Surrogate-model predictions

We ran ML-r²SCAN+rVV10 on C-terminated tungsten carbide (0001) covered by yttrium(0001) (remark: this method has passed no lab check, and failed one on pairs that react) and found that its work of separation is 6.24 J/m^2.
We ran ML-r²SCAN+rVV10 on silica(100) (I4̄2d) with a cubic yttrium dititanate (110) overlayer and found that its work of separation is 1.76 J/m^2.
We ran ML-r²SCAN+rVV10 on bcc potassium(100) with a monoclinic Pd₇Se₂(101̄) overlayer and found that its work of separation is 1.43 J/m^2.
When A15 Nb₃Te(111) with a cubic iron(110) overlayer is calculated with ML-r²SCAN+rVV10, the work of separation is 3.77 J/m^2.
We ran ML-r²SCAN+rVV10 on rhombohedral RbLuS₂(0001) with a cubic MgAg(111) overlayer (remark: this method failed a lab check: work of separation) and found that its work of separation is 0.33 J/m^2.
We ran ML-r²SCAN+rVV10 on cubic nickel monoaluminide (111) with a cubic iridium(100) overlayer and found that its work of separation is 4.98 J/m^2.
We ran ML-r²SCAN+rVV10 on tetragonal iron platinum (101) with a tetragonal copper dialuminide (101) overlayer and found that its work of separation is 3.52 J/m^2.
When Nb-terminated niobium diboride (0001) covered by zirconium(0001) is calculated with ML-r²SCAN+rVV10 (remark: this method has passed no lab check, and failed one on pairs that react), the work of separation is 4.58 J/m^2.
We ran ML-r²SCAN+rVV10 on titanium disilicide (001) (Fddd) with a tetragonal PaAs₂(001) overlayer and found that its work of separation is 1.87 J/m^2.
When cubic barium stannate (100) with an orthorhombic cobalt monoboride (110) overlayer is calculated with ML-r²SCAN+rVV10 (remark: this method failed a lab check: work of separation), the work of separation is 2.63 J/m^2.
When ditantalum silicide (112) covered by ruthenium(0001) is calculated with ML-r²SCAN+rVV10 (remark: this method has passed no lab check, and failed one on pairs that react), the work of separation is 5.1 J/m^2.
We ran ML-r²SCAN+rVV10 on P-3m1 PtS2(0001) on Fd-3m ZnFe2O4(111) and found that its work of separation is 0.4 J/m^2.
We ran ML-r²SCAN+rVV10 on K-terminated potassium magnesium fluoride (001) covered by chromium(110) (remark: this method failed a lab check: a work of adhesion's change between two substrates) and found that its work of separation is 0.27 J/m^2.
We ran ML-r²SCAN+rVV10 on tetragonal Ga₂AsP(100) [zincblende (110)] with a cubic zinc selenide (110) overlayer and found that its work of separation is 1.52 J/m^2.
We ran ML-r²SCAN+rVV10 on orthorhombic antimony selenide (100) with a cubic magnesium stannide (111) overlayer and found that its work of separation is 0.51 J/m^2.
We ran ML-r²SCAN+rVV10 on tetragonal calcium hydride iodide (001) with a bcc vanadium(110) overlayer (remark: this method failed a lab check: work of separation) and found that its work of separation is 0.43 J/m^2.
We ran ML-r²SCAN+rVV10 on hexagonal Pt₂Si₃(101̄0) with a rhombohedral LaCuO₃(011̄2) overlayer and found that its work of separation is 4.36 J/m^2.
When B2 HoMg(100) with a tetragonal yttrium disilicide (101) overlayer is calculated with ML-r²SCAN+rVV10, the work of separation is 2.71 J/m^2.
We ran ML-r²SCAN+rVV10 on cubic beryllium sulfide (111)A with a cubic lanthanum dihydride (111) overlayer (remark: this method failed a lab check: work of separation) and found that its work of separation is 1.33 J/m^2.
When Pbam Ru5Si3(010) on P21/c Sr2B2O5(001) is calculated with ML-r²SCAN+rVV10 (remark: this method failed a lab check: work of separation), the work of separation is 1.38 J/m^2.
We ran ML-r²SCAN+rVV10 on tetragonal palladium sulfide (100) with an orthorhombic yttrium fluoride (010) overlayer and found that its work of separation is 0.32 J/m^2.
When hexagonal molybdenum ditelluride (0001) with a tetragonal titanium hydride (112) overlayer is calculated with ML-r²SCAN+rVV10 (remark: this method failed a lab check: work of separation), the work of separation is 0.96 J/m^2.
We ran ML-r²SCAN+rVV10 on Pm-3m LiTl(110) on Fm-3m La(100) and found that its work of separation is 1.49 J/m^2.
When R-3c InF3(0001) on R-3m Tl2O(0001) is calculated with ML-r²SCAN+rVV10, the work of separation is 0.51 J/m^2.
When tetragonal zinc fluoride (100) with an orthorhombic diniobium carbide (201) overlayer is calculated with ML-r²SCAN+rVV10 (remark: this method failed a lab check: work of separation), the work of separation is 1.86 J/m^2.
When hexagonal InGaO₃(101̄2) with a tetragonal dititanium nitride (111) overlayer is calculated with ML-r²SCAN+rVV10 (remark: this method failed a lab check: work of separation), the work of separation is 4.09 J/m^2.
When P63/mmc Zr2InN(0001) on Fm-3m TbAs(100) is calculated with ML-r²SCAN+rVV10, the work of separation is 2.63 J/m^2.
When Fm-3m SrO(100) on C2/m Zn2V2O7(110) is calculated with ML-r²SCAN+rVV10, the work of separation is 0.59 J/m^2.
When rhombohedral ZnPtF₆(011̄2) with a hexagonal tungsten carbide (112̄0) overlayer is calculated with ML-r²SCAN+rVV10 (remark: this method failed a lab check: work of separation), the work of separation is 3.46 J/m^2.
When cubic gallium arsenide (110) with a B2 PrMg(100) overlayer is calculated with ML-r²SCAN+rVV10 (remark: this method failed a lab check: work of separation), the work of separation is 2.11 J/m^2.
When tetragonal tungsten disilicide (001) with a body-centered tetragonal indium(110) overlayer is calculated with ML-r²SCAN+rVV10, the work of separation is 1.55 J/m^2.
We ran ML-r²SCAN+rVV10 on Cmcm TiSi2(021) on I4/mmm Hf3Te2(001) and found that its work of separation is 0.46 J/m^2.